Surrogate-model predictions

(MgO)0.613(Ta2O5)0.227(SiO2)0.16 glass by ML-r2SCAN+rVV10 (remark: a learned potential made the glass) -> Young's modulus 109 GPa
SiC2N4(110)/SrAl4O7(001) heterostructure by ML-r2SCAN+rVV10 with HSE06 band edges -> valence band offset of the film with respect to the substrate 0.40 eV
Y3AuS6 [P-1] by ML-r²SCAN (remark: without LO-TO splitting) -> ω_max(Γ) 352 1/cm
C22H24N2O6S [P1, No. 1] by ML-r2SCAN+rVV10 -> E_f -0.22 eV per atom
(Ta2O5)0.421(HfO2)0.349(Sc2O3)0.167(SiO2)0.063 glass by ML-r2SCAN+rVV10 (remark: a learned potential made the glass) -> mass density (ρ) 7.32 g cm⁻³
MgAl7 [P4/nmm], (001) surface by ML-r²SCAN -> surface energy 0.90 J m-2
Ta2Tl4S11 [P-1, No. 2] by ML-r2SCAN and r2SCAN+rVV10 -> static εr 20.0
NaPO3NH3 [P63] by ML-r2SCAN, without spin-orbit coupling, over all directions -> electron effective mass m* 0.52 m0
GaInNi [F-43m, No. 216] by ML-r²SCAN -> bulk modulus B0 103 GPa
La5HfZn4Sn2 [Immm] by ML-r²SCAN -> estimated band-gap energy 0.00 eV
RaN2O6 [Pnma, No. 62], at 300 K by ML-r²SCAN -> monoisotopic lattice thermal conductivity 0.93 W/(m K)
IrCo4 [I4/m, No. 87] by ML-r²SCAN -> estimated band-gap energy 0.00 eV
BiRh2Hf2Sb [P-1, No. 2] by ML-r2SCANh -> estimated band-gap energy 1.21 eV
(SiO2)0.795(B2O3)0.151(Al2O3)0.054 glass by ML-r2SCAN+rVV10 (remark: a learned potential made the glass) -> Young's modulus 55 GPa
Si0.74Al0.26O1.528N0.228 glass by ML-r2SCAN with HSE06's shift (remark: a learned potential made the glass; this method failed a lab check) -> estimated optical band gap Eg from the Tauc plot 6.12 eV
YbIn(110) covered by HfN(100) by ML-r2SCAN+rVV10 (remark: this method failed a lab check) -> W_sep 1.84 J m-2